Please note that all values here are machine-learned estimates of the indicated method's results, not actual calculations or measurements. Some random noise has been added.

Note that the estimated HSE06 defect-pair binding energy for Si containing Au substituting for Si and an extra Cl atom between lattice sites as nearest neighbours (remark: all defects neutral) is 1.13 eV.
Within estimated HSE06, the neutral-pair binding energy for the 1NN complex of Zr occupying one Si site with the Al_i defect in SiGe comes to 2.86 eV.
Estimated capture energy (drop in energy on adding one neutral interstitial to the neutral cluster) for an interstitial Hf atom trapped by a vacancy decorated with one Al on adjacent substitutional sites in silicon (estimated HSE06): 2.9 eV.
Checked the estimated HSE06 association energy (energy released on pairing, with all species neutral) for an interstitial Ag atom as a nearest neighbour of B on a host lattice site in silicon and got 1.4 eV.
Applied to an extra S atom between lattice sites with substitutional H on the Si site as its nearest neighbour in SiGe (F-43m), estimated HSE06 gives the defect-pair binding energy (all species neutral, positive for attraction) as 2.72 eV.
As for the nearest-neighbour pair of the O-on-Ge substitution and the V_Ge defect in SiGe, the binding energy (neutral pair relative to its separate neutral parts, positive if bound) with estimated HSE06 comes out at 1.82 eV.
What does estimated HSE06 give for the defect-pair binding energy (all species neutral, positive for attraction) of a single vanadium atom replacing Si as a nearest neighbour of an extra Au atom between lattice sites in SiGe, ordered as zinc blende (the real alloy is random)? 1.39 eV.
Method: estimated HSE06; property: neutral binding energy (referenced to the two isolated neutral defects, positive if pairing is favoured); structure: a complex of the Hf_i defect and a single In atom replacing Si at nearest-neighbour separation in silicon; value: about 1.6 eV.
Within the estimated HSE06 approximation, the total binding energy for a monovacancy with one Be and two Mg substituted in its first shell in silicon (remark: all defects neutral) takes the value 5.4 eV.
With exchange and correlation described by estimated HSE06, the binding energy (drop in energy from two distant neutral defects to one neutral pair) for an interstitial vanadium atom as a nearest neighbour of Zn substituting for Ge in germanium is 1.9 eV.
For SiGe, ordered as zinc blende (the real alloy is random) containing substitutional Ba on the Si site and Na substituting for Si as nearest neighbours, estimated HSE06 gives the neutral-pair binding energy as 1.48 eV.
